Within an ML model of the study of adsorption in HSE06+D4 (starting from r²SCAN+rVV10's structures), the (100) surface of In3GaSb4 in P-43m is found to have a ΔE_O* (HSE06+D4) of 0.82 eV.
Within ML-r2SCAN, ScIn3 on 3C-SiC(110) is found to have an interface energy of 1.84 J/m2.
La and Rh on each other's sites in La3Rh in Pnma (charge: 0) was studied in ML-r2SCAN, where its energy cost of swapping two nearby atoms equals 2.89 eV.
Ge on the P site in ZnP2 in P4_32_12 was studied in ML-DD-RSH-CAM (remark: further charges may be stable), where its charge-state transition level (-1/0) referenced to the VBM equals 0.92 eV.
TlZnBO4 in R3m was studied in ML-r2SCAN, where its estimated VBM–CBM gap equals 0.96 eV.
SiO2/HfO2 (amorphous, oxide dipole layer with Ag/B = 75/25) was studied in ML-r2SCAN (remark: a learned potential made the glass; this method failed a lab check; the HfO2 is largely crystalline), where its gate threshold voltage shift equals -0.871 V.
Within ML-HSE06 with spin–orbit coupling, the In0.5Ga0.5As0.5625P0.4375/Ga0.3125Al0.6875As heterojunction on GaAs(001) (remark: this method failed a lab check) is found to have a valence-band edge of In0.5Ga0.5As0.5625P0.4375 above that of Al0.6875Ga0.3125As of 0.31 eV.
a Pd3Cr/HfO2 gate stack was studied in ML-r2SCAN (remark: a learned potential made the glass), where its work per unit area to separate the interface without relaxation equals 1.64 J/m2.
Within ML-r²SCAN on a learned potential's paths, interstitial P (P_i) diffusion in RbAmPS4 in P2_1/m (ion charge: 2, path: the easiest) is found to have an activation barrier for hopping of 0.62 eV.
Sb32Te33Se35 glass was studied in ML-r²SCAN+rVV10 (remark: a learned potential made the glass), where its Young's modulus equals 20.2 GPa.
Within ML-r²SCAN+rVV10 with HSE06 band edges, a monoclinic Al2O3 (100)/rhombohedral YOF (01-12) junction, coincidence cell 2 is found to have a valence-band edge of Al2O3 above that of YOF of 0.28 eV.
N vacancy diffusion in Ca3FeN3 in P6_3/m (path: the easiest) was studied in ML-r²SCAN on a learned potential's paths, where its activation barrier for hopping equals 1.69 eV.
Within ML-HSE06, Ca3C3Te in P-6m2 is found to have an estimated VBM–CBM gap of 1.52 eV.
RhTc6Pd in P-6m2 was studied in ML-r2SCAN, where its shear elastic modulus equals 150 GPa.
Within ML-r2SCAN, the (114) surface plane of V-phase Nb4Ni4Si7 is found to have a work function of 4.63 eV.
rutile IrO2 (110)/monoclinic V2O5 (001) was studied in ML-r²SCAN+rVV10 with HSE06 band edges (remark: this method failed a lab check), where its Ec − EF at the interface equals 0.33 eV.